Estimated by a model fitted to DFT

When a film of cubic SrS (100) on monoclinic Ga4GeO8 (001) is calculated with ML-estimated r²SCAN+rVV10, the work of separation (WoS) is 0.92 J/m².

We ran ML-estimated r²SCAN+rVV10 on a film of hexagonal InGaO3 (0001) on distorted antiperovskite Ca3AsN (110) and found that its work of separation (WoS) is 1.83 J/m².

When CuZn(110) on LiNbO3(11−20) (lithium niobate structure) is calculated with ML-estimated r²SCAN+rVV10 (remark: this method failed a lab check: a work of adhesion's change between two substrates), the interfacial cleavage energy is 0.74 J/m².

When a film of hexagonal HfB2 (10-11) on cubic La (110) is calculated with ML-estimated r²SCAN+rVV10, the work of separation (WoS) is 2.87 J/m².

When a film of hexagonal Zn (10-10) on body-centered cubic Li (100) is calculated with ML-estimated r²SCAN+rVV10, the work of separation (WoS) is 1.37 J/m².

We ran ML-estimated r²SCAN+rVV10 on the Ba (110)/Sr-terminated SrSnO3 (010) (orthorhombic perovskite structure) interface (remark: this method failed a lab check: a work of adhesion's change between two substrates) and found that its interfacial cleavage energy is 1.07 J/m².

When the Ni (001)/SrMoO3 (110) (cubic perovskite structure) interface is calculated with ML-estimated r²SCAN+rVV10 (remark: this method has passed no lab check, and failed one on pairs that react), the interfacial cleavage energy is 2.27 J/m².

We ran ML-estimated r²SCAN+rVV10 on a film of hexagonal LaZn5 (11-21) on cubic BP (110) (remark: this method failed a lab check: work of separation) and found that its work of separation (WoS) is 1.97 J/m².

We ran ML-estimated r²SCAN+rVV10 on a film of cubic FeNi3 (110) on C49 ZrSi2 (021) and found that its work of separation (WoS) is 4.14 J/m².

We ran ML-estimated r²SCAN+rVV10 on the Pd (001)/Ga2O3 (010) (β-gallia structure) interface (remark: this method failed a lab check: a work of adhesion's change between two substrates) and found that its interfacial cleavage energy is 1.84 J/m².

We ran ML-estimated r²SCAN+rVV10 on a film of orthorhombic SrSn (111) on cubic Ba3SnO (110) and found that its work of separation (WoS) is 0.67 J/m².

When the Sr (111)/B-terminated ScB2 (11−21) (aluminium diboride structure) interface is calculated with ML-estimated r²SCAN+rVV10 (remark: this method has passed no lab check, and failed one on pairs that react), the interfacial cleavage energy is 2.22 J/m².

We ran ML-estimated r²SCAN+rVV10 on a film of hexagonal Co (10-11) on α-Tl (0001) and found that its work of separation (WoS) is 2.04 J/m².

When a film of hexagonal YGa2 (11-20) on orthorhombic ZrGeTe4 (010) is calculated with ML-estimated r²SCAN+rVV10 (remark: this method failed a lab check: work of separation), the work of separation (WoS) is 0.73 J/m².

When a film of orthorhombic GdScO3 (001) on rhombohedral NaInS2 (10-14) is calculated with ML-estimated r²SCAN+rVV10, the work of separation (WoS) is 0.94 J/m².

When a film of cubic LaPd3 (110) on trigonal BaZnO2 (01-12) is calculated with ML-estimated r²SCAN+rVV10 (remark: this method failed a lab check: work of separation), the work of separation (WoS) is 1.75 J/m².

We ran ML-estimated r²SCAN+rVV10 on a film of cubic GaAs (110) on zircon-type CaCrO4 (101) and found that its work of separation (WoS) is 0.61 J/m².

We ran ML-estimated r²SCAN+rVV10 on a film of rhombohedral Pd20Te7 (11-20) on cubic Ir (100) and found that its work of separation (WoS) is 3.71 J/m².

We ran ML-estimated r²SCAN+rVV10 on Pm-3m MgAu(100) on Imma Ca3GeO(121) (remark: this method failed a lab check: work of separation) and found that its work of separation (WoS) is 1.64 J/m².

We ran ML-estimated r²SCAN+rVV10 on a film of hexagonal Nb2AlC (0001) on tetragonal Sn (100) and found that its work of separation (WoS) is 3.35 J/m².

We ran ML-estimated r²SCAN+rVV10 on a film of cubic ZrIr3 (100) on tetragonal WO3 (001) (remark: this method failed a lab check: work of separation) and found that its work of separation (WoS) is 1.94 J/m².

We ran ML-estimated r²SCAN+rVV10 on a film of hexagonal NiSb (10-10) on hexagonal FeSn (20-21) and found that its work of separation (WoS) is 1.59 J/m².

When a film of tetragonal SrS2 (100) on tetragonal Cu2HgSiTe4 (103) is calculated with ML-estimated r²SCAN+rVV10, the work of separation (WoS) is 0.69 J/m².

When a film of β-Ta2N (11-2-1) on CdI2-type PdTe2 (0001) is calculated with ML-estimated r²SCAN+rVV10, the work of separation (WoS) is 2.16 J/m².

When a film of cubic TaIr3 (111) on tetragonal TiSb2 (112) is calculated with ML-estimated r²SCAN+rVV10, the work of separation (WoS) is 3.23 J/m².

We ran ML-estimated r²SCAN+rVV10 on a film of trigonal CaCd2As2 (10-11) on orthorhombic Rb2Se3 (110) and found that its work of separation (WoS) is 0.39 J/m².

We ran ML-estimated r²SCAN+rVV10 on a film of face-centered cubic Al (100) on antifluorite K2Te (111) (remark: this method failed a lab check: work of separation) and found that its work of separation (WoS) is 0.27 J/m².

We ran ML-estimated r²SCAN+rVV10 on a film of cubic HfRu (110) on olivine-type BeAl2O4 (100) (remark: this method failed a lab check: work of separation) and found that its work of separation (WoS) is 2.64 J/m².

When Ta(110) on WO3(−101) (monoclinic tungsten trioxide structure) is calculated with ML-estimated r²SCAN+rVV10 (remark: this method failed a lab check: a work of adhesion's change between two substrates), the interfacial cleavage energy is 1.9 J/m².

We ran ML-estimated r²SCAN+rVV10 on the CoAl (110)/Al-terminated LiAlO2 (101) (γ-LiAlO2 structure) interface (remark: this method failed a lab check: a work of adhesion's change between two substrates) and found that its interfacial cleavage energy is 1.59 J/m².

When a film of orthorhombic CrB (021) on face-centered cubic Pb (100) is calculated with ML-estimated r²SCAN+rVV10, the work of separation (WoS) is 2.58 J/m².

We ran ML-estimated r²SCAN+rVV10 on Pm-3m Ti3AlC(110) on Pnma YCrO3(100) (remark: this method failed a lab check: work of separation) and found that its work of separation (WoS) is 3.29 J/m².